Values estimated by a neural network for possibly hypothetical materials (not simulated directly).

With ML-DFT (r2SCAN), we obtain for ScHf2Ir2PtBiSb2 [Imm2, no. 44] a formation enthalpy of -1.0 eV atom⁻¹.
Calculations on SrLa3Y2 [P6/mmm, no. 191] with ML-DFT (r2SCAN) yield a formation enthalpy of 0.1 eV atom⁻¹.
With ML-DFT (r2SCAN), we obtain for Ir2N [P-3m1] a formation enthalpy of 0.2 eV atom⁻¹.
With ML-HSEsol, we obtain for HgGa4As4Te [R3m, no. 160] a formation enthalpy of -0.4 eV atom⁻¹.
Calculations on C8H12NiK2O12 [R-3] with ML-r²SCAN+rVV10 yield a formation enthalpy of -1.0 eV atom⁻¹.
Calculations on BiIrO3 [Pc] with ML-r²SCAN+rVV10 yield a formation enthalpy of -1.0 eV atom⁻¹.
With ML-DFT (r2SCAN), we obtain for YRu2Al2B [P4/mmm, no. 123] a formation enthalpy of -0.7 eV atom⁻¹.
With ML-hybrid DFT (HSE06), we obtain for LiCaZnAlO4 [I-4, no. 82] a formation enthalpy of -2.5 eV atom⁻¹.